Properties predicted by machine learning for known or invented materials (not calculations)

| Formula | Space group | Functional | Remark | Predicted bandgap [eV] |
|---|---|---|---|---|
| Ti3TaVO11 | P21/m | ML-r2SCAN+rVV10 | - | 2.0 |
| hexagonal CeTcAg4Cl12 | P-62c, no. 190 | ML-r2SCAN+rVV10 | - | 0.2 |
| monoclinic LaY2Cu4Ga2 | C2/m, no. 12 | ML-r2SCAN meta-GGA | - | 0.0 |
| cubic TiTaWRh | F-43m, no. 216 | ML-r2SCAN meta-GGA | - | 0.0 |
| ZrMnGa | Pm | ML-r2SCAN meta-GGA | - | 0.0 |
| HoAgSc3 | I4mm | ML-r2SCAN meta-GGA | 4f levels left out | 0.0 |
| monoclinic Li2Ca2Cl7 | C2/m, no. 12 | ML-r2SCAN+U+rVV10 | - | 0.8 |
| orthorhombic NbCo9Si2 | Pmmm, no. 47 | ML-r2SCAN meta-GGA | - | 0.0 |
| tetragonal Na3IrB | P4/nmm, no. 129 | ML-r2SCAN meta-GGA | - | 0.0 |
| cubic InMn2Ru | Fm-3m, no. 225 | ML-r2SCAN meta-GGA | - | 0.0 |
| tetragonal DyZr3N2 | I4/mmm, no. 139 | ML-r2SCAN meta-GGA | 4f levels left out | 0.0 |
| monoclinic CaGa2SeS3 | Pm, no. 6 | ML-r2SCAN+rVV10 | - | 2.3 |